Rough figures, taken from calculations and perturbed at random.

The approximate r2SCAN value of the (-3/-4) transition level above the valence band for a W–Y defect pair (W(Hf)–Y(Zr)) in HfZrO4 (Pc, alloy in an ordered configuration) (remark: some electrons of W_Hf–Y_Zr(-4) may be the host's own) is about 4.05 eV.
Note on interstitial copper at the interface of Si0.5Ge0.5 grown on (001)-oriented silicon (2D concentration of 1.69×10¹⁴ atoms per cm²) (remark: another sort of site lies lower; the alloy is an ordered stand-in): impurity segregation energy (interface minus bulk Si0.5Ge0.5) with approximate HSE06 is about -0.2 eV.
Note that the approximate HSE06 with spin–orbit coupling E_seg relative to the bulk for Ga_Si at the a-Zr0.50Si0.50/Si contact (plane 2, site 3, 4 Si neighbours, sample 1) is about -0.71 eV.
When Ag on Zn's site next to Mg on Zn's site in wurtzite ZnO (P63mc) is treated with approximate HSE06, the pairing energy (isolated defects minus complex) for neutral pair from neutral constituents is about 0.44 eV.
Result for Be incorporated on Al or Ga sites at the Al0.5Ga0.5As/GaAs(001) heterojunction interface (2D concentration of 1.56×10¹⁴ atoms per cm²), approximate HSE06 level, impurity segregation energy (interface minus bulk Al0.5Ga0.5As): about -0.12 eV.
Entry for monolayer SnSe2 on Pt3Sn(111) (remark: this method failed a lab check: a barrier's change between two contacts, against spectra): approximate r2SCAN+rVV10 with HSE06 band edges electron injection barrier = about -0.2 eV.
